A fitted model's guesses

Calculations on oxygen vacancy migration in WTaK2O6 (Fm-3m, #225) (path: the easiest) with ML-r²SCAN on a learned potential's paths yield a migration energy ΔEm of 2.26 eV.

Calculations on Al2Ac2P3H3O12 (P6_3/m, #176) with ML-HSE06 yield an estimated band gap of 7.24 eV.

Calculations on a neutral sodium vacancy defect in AlNaOS (P4/nmm, #129) (Na-rich) with ML-r²SCAN yield a defect formation energy of 3.56 eV.

With ML-r²SCAN+rVV10, we obtain for 2L-CoO2N2S2 (remark: this method failed a lab check) a work of separation W_sep of 0.241 J/m².

Calculations on the LiBr (110)/YAlO3 (100) interface with ML-r²SCAN+rVV10 (remark: this method failed a lab check) yield a W_sep of 1.13 J/m².

Calculations on aluminum replacing tin in ordered Sn0.25Si0.75 (P-4m2, #115) with ML-r²SCAN with HSE06 band edges (remark: further charges may be stable) yield an ε(0/−) − Ev of 0.02 eV.

With ML-r²SCAN+U, we obtain for a neutral oxygen vacancy defect in GeSb2SiO6 (P-1, #2) (O-rich) a defect formation energy of 4.00 eV.

Calculations on Si7N6 (R-3m) with ML-r²SCAN yield a ΔEf of -0.88 eV atom⁻¹.

Calculations on amorphous Zr39Hf31Ca21Ti9 oxide with ML-r²SCAN (remark: a learned potential made the glass) yield a low-frequency dielectric constant of 19.9.

Calculations on MgNbPd6 (P4/mmm) with ML-r²SCAN yield a ΔEf of -0.51 eV atom⁻¹.

With ML-r²SCAN, we obtain for La4Ni16P3W (P-4m2, #115) an average linear thermal expansion coefficient at 300 K of 11.3 ppm/K.

With ML-r²SCAN+U, we obtain for TiSm2SbO6 (C2, #5) a rigidity modulus of 53 GPa.

Calculations on In2Ba3P4 (C2/c, #15) with ML-r²SCAN+rVV10 yield an estimated band gap of 1.46 eV.

Calculations on tin replacing gallium in Ga2O3 (C2/m, #12) with ML-PBE0 (remark: further charges may be stable) yield an ε(+/0) − Ev of 4.72 eV.

Calculations on Ag6Mg3Ge5Te12Se3 (C2/c, #15) with ML-r²SCAN+rVV10 yield an estimated band gap of 0.34 eV.

With ML-r²SCAN, we obtain for Ga2Ni2Ge (P6_3/mmc, #194) a B0 of 135 GPa.

Calculations on a neutral oxygen vacancy defect in Li8Ba8O19 (P1, #1) (O-rich) with ML-r²SCAN yield a defect formation energy of 0.37 eV.

With ML-r²SCAN, we obtain for AlNi4Y2Si3 (P-4m2, #115) an unscreened plasma frequency of 4.67 eV.

Calculations on the Zr3GeO8 (101)/Ge (110) interface with ML-r²SCAN+rVV10 (remark: this method failed a lab check) yield a W_sep of 1.18 J/m².

Calculations on Ba3Al27Co2Pd4 (P63/mmc) with ML-r²SCAN (remark: without LO-TO splitting) yield a highest optical phonon frequency at Γ of 418 cm-1.

With ML-HSE06, on the structure from r²SCAN, we obtain for ZnZrO4 (I4_1/a, #88) a HSE06 electronic dielectric constant of 4.54.

With ML-r²SCAN, we obtain for Fe7Zn6(01-12) surface (R-3m, #166) a vacuum work function of 4.31 eV.

Calculations on ordered Sc0.125In0.875N (Cm, #8) with ML-r²SCAN yield an average linear thermal expansion coefficient at 300 K of 3.7 ppm/K.

Calculations on amorphous SiO2/HfO2 with an oxide layer of 75% Y and 25% Mo with ML-r²SCAN (remark: a learned potential made the glass; this method failed a lab check; the HfO2 is largely crystalline) yield a ΔVt of -0.318 V.

With ML-r²SCAN, we obtain for the crystalline TiYC2–amorphous SiO2 interface (remark: a learned potential made the glass) an unrelaxed work of separation of 2.76 J/m².

With ML-HSE06 + SOC, we obtain for the GaAs1−xPx (x = 0.125)/AlxGa1−xAs (x = 0.875) heterojunction, (001) orientation, at the in-plane lattice constant of ZnSe0.9375Te0.0625 (remark: this method failed a lab check) an Ec(Al0.875Ga0.125As) - Ec(GaAs0.875P0.125) of 0.13 eV.

With ML-r²SCAN, we obtain for a neutral oxygen vacancy defect in Na3O8 (P4/ncc, #130) (O-rich) a defect formation energy of 0.15 eV.

Calculations on glassy W0.62Zr0.38 with ML-r²SCAN (remark: a learned potential made the glass; the modulus is about 15% above a fully relaxed glass's) yield an E-modulus of 128 GPa.

With ML-r²SCAN+rVV10, we obtain for AlPSe2S2 (P-1, #2) an estimated band gap of 2.05 eV.

Calculations on As2Te3 (Cmc2_1, #36) with ML-r²SCAN (remark: without LO-TO splitting) yield a highest optical phonon frequency at Γ of 223 cm-1.

Calculations on amorphous Ti2Ga2O7 on GaSb with ML-r²SCAN with hybrid band edges (remark: a learned potential made the glass; this method failed a lab check) yield a conduction-band offset ΔEc (barrier for electrons) of 1.09 eV.

With ML-r²SCAN, we obtain for Ir9MgGe2 (P4/mmm, #123) an estimated band gap of 0.00 eV.